# Learned estimates of DFT results for real and hypothetical materials (not simulated directly)

ML-r²SCAN+rVV10 gives Th4GeS5 (C2/m) an Im ε_inter at ħω = 1 eV of 6.7.
ML-r2SCAN meta-GGA predicts that Sc9Al2Zn3Ga4Pd2 (Pmm2) has an Im ε_inter at ħω = 1 eV of 38.2.
ML-r2SCAN meta-GGA predicts that Cs2Hf2Co7Pd7 (P4/mmm) has an Im ε_inter at ħω = 1 eV of 24.2.
ML-r2SCAN meta-GGA gives HfGe2Ga (P4/mmm) an Im ε_inter at ħω = 1 eV of 50.2.
ML-r2SCAN meta-GGA gives SrGd3Sc3O9 (Pmm2) an Im ε_inter at ħω = 1 eV of 4.99.
ML-r2SCAN meta-GGA gives MnAl4Fe27Ni (Cmcm) an Im ε_inter at ħω = 1 eV of 32.9.
ML-r2SCAN meta-GGA gives PtAl4Si (P4/mmm) an Im ε_inter at ħω = 1 eV of 19.3.
ML-r2SCAN meta-GGA gives FNiAuGe5 (Imm2) an Im ε_inter at ħω = 1 eV of 40.0.
ML-r2SCAN meta-GGA predicts that Ni3WSr8 (Immm) has an Im ε_inter at ħω = 1 eV of 24.0.
ML-r2SCAN meta-GGA predicts that BaRhZn2Ga (P4/mmm) has an Im ε_inter at ħω = 1 eV of 4.51.
ML-r2SCAN meta-GGA predicts that Ba2Mg3GaPb4 (P-4m2) has an Im ε_inter at ħω = 1 eV of 12.9.
ML-r²SCAN+rVV10 gives Ni2WSb3 (Fmmm) an Im ε_inter at ħω = 1 eV of 33.9.
ML-r2SCAN meta-GGA predicts that TiVMo14 (Pm) has an Im ε_inter at ħω = 1 eV of 35.6.
ML-r2SCAN meta-GGA predicts that WGaAl4 (P6_322) has an Im ε_inter at ħω = 1 eV of 18.7.
ML-r2SCAN meta-GGA gives BaNa2Ga5Ni7 (F222) an Im ε_inter at ħω = 1 eV of 37.0.
ML-r2SCAN meta-GGA gives Gd6Y15Pd10Ru6Rh3 (R-3m) an Im ε_inter at ħω = 1 eV of 35.7.
ML-r2SCAN meta-GGA gives LaSn2Ru3Rh3 (Pba2) an Im ε_inter at ħω = 1 eV of 50.1.
ML-r2SCAN meta-GGA predicts that LaRhAg6 (P4/mmm) has an Im ε_inter at ħω = 1 eV of 34.1.
ML-r2SCAN meta-GGA gives V2ZnGa4Co (I4/mmm) an Im ε_inter at ħω = 1 eV of 30.3.
ML-r2SCAN meta-GGA predicts that PtRhGa2 (Fm-3m) has an Im ε_inter at ħω = 1 eV of 15.2.
ML-r²SCAN+rVV10 gives PmSe (Fm-3m) an Im ε_inter at ħω = 1 eV of 1.43.
ML-r2SCAN meta-GGA gives Ba2Ir4Ga3In (P-4m2) an Im ε_inter at ħω = 1 eV of 30.8.
ML-r2SCAN meta-GGA gives MgAlZn5In12Ir (I4/mmm) an Im ε_inter at ħω = 1 eV of 73.
ML-r2SCAN meta-GGA predicts that SrSn (Pnma) has an Im ε_inter at ħω = 1 eV of 6.0.